Estimates, from a fitted model

# ML-estimated forbidden gap [electron volts]; ML-estimated Hill shear modulus [gigapascals]; ML-estimated Young modulus [GPa]; ML-estimated electronic dielectric constant; ML-estimated Debye temperature Θ_D [kelvin]
Cs2YHCl6: 6.89 8.6 21.9 2.68 170
Imm2 Sr5In4Te4S7: 2.13 17.4 46.2 5.6 200
Ce3LiS6: 1.75 28.7 73 6.8 280
Ba3Tm1.84Y0.16O5Br2: 4.93 32.4 82 3.71 260
P21/c Na2TeMnO6: 1.89 66 161 4.39 500
thallium cesium tin sulfide (Tl2Cs2SnS4) (Ibam): 2.54 8.4 21.5 4.86 130
SnTeO: 0.90 18.8 46.1 8.7 190
Y0.64Tl0.2In0.13Ga0.23N0.8: 1.26 60 147 8.1 330
CoSiSb: 0.55 85 206 21.1 430
As0.3P0.7: 0.18 22.7 55 11.5 270
AlI4S8: 2.07 6.0 15.4 5.1 140
strontium ruthenium sulfide (Sr2RuS4): 0.73 24.4 64 7.1 270
lithium cadmium arsenide (LiCdAs): 0.60 33.8 81 11.0 300
gallium cadmium indium selenide (Ga0.88CdIn1.12Se4): 2.08 18.3 47.4 6.5 200
cadmium aluminum oxide (Cd0.97Al0.03O): 2.64 45.5 120 5.1 330
rubidium barium yttrium sulfide (RbBaYS3): 3.67 25.1 63 4.42 260
BiSeCl: 1.52 12.7 32.3 8.6 150
thallium potassium cobalt oxide (Tl0.36K5.64Co2O5) (P42/mnm): 1.66 12.6 34.2 3.12 250
Cu6AsS5Br: 1.50 26.7 69 7.7 270
Ir0.9Ni0.1S2: 0.72 54 138 15.2 310
cesium dysprosium mercury selenide (CsDyHgSe3): 2.46 15.8 40.0 5.8 150
sodium gadolinium vanadium sulfide (NaGdV2S10): 1.47 14.6 37.2 6.3 250
rubidium manganese magnesium antimonide (RbMn0.92Mg0.08Sb): 0.79 14.3 34.8 8.2 180
potassium rhodium fluoride (KRhF4): 2.88 25.0 64 2.65 320